ML-DFT (r2SCAN) gives Sc7Ga(AsO4)8 (space group C2/m) an electron band mass of 1.10 m_0.

ML-r2SCAN+U gives Zn$_3$CoAl$_8$O$_{16}$ (space group P$\bar{4}$m2) a G-modulus of 108 GPa.

ML-r2SCAN, quasi-harmonic to first order predicts that Sr$_8$AgZn$_2$ (space group C2/m) has a r2SCAN-calculated average linear thermal expansivity at room temperature of 19.2 10⁻⁶/K.

ML-r2SCAN+rVV10 with HSE06 band edges gives P63/mmc Nb2AlC(0001) on Fm-3m SrO(100) (remark: this method failed a lab check) an n-type Schottky barrier height of 0.81 eV.